Mg₂Si₄Ni₂₁B₂ [I4/mmm, #139], (100) surface plane by ML-DFT-r2SCAN -> work function 4.56 eV
Cr₃Mg [P4/mbm, #127], (310) surface plane by ML-DFT-r2SCAN -> work function 3.77 eV